# Approximate values from a learned model for possibly hypothetical materials

Formula, Space group, Functional, Bulk modulus B [GPa]
Ir1 Mg3 Y1, "P21/m, No. 11", ML-r²SCAN, 59
Hf1 Nb1 Rb1 S12 Si4, "R3m, No. 160", ML-r²SCAN+rVV10, 24
Bi3 Os1 Pd1, "P4/mmm, No. 123", ML-PBEsol, 90
Sr7 Zn1, "Fm-3m, No. 225", ML-r²SCAN, 13
Si5 W1 Zr3, "P42/mcm, No. 132", ML-r²SCAN, 159
Eu2 Sb2 Zn1, "Cmc21, No. 36", ML-r²SCAN, 39
Cd3 Pd3 Te4, "R-3m, No. 166", ML-r²SCAN+rVV10, 74
Co4 Si4 Ta7, "P6/mmm, No. 191", ML-r²SCAN, 236